# Output of a DFT surrogate for known or invented materials (not first-principles results)

Compound & Theory & Interface energy [J/m²] \\
\hline
Pt3In on CdSe(10-10) & ML-r2SCAN & 0.8 \\
MoB on GaP(001) & ML-r2SCAN & 1.8 \\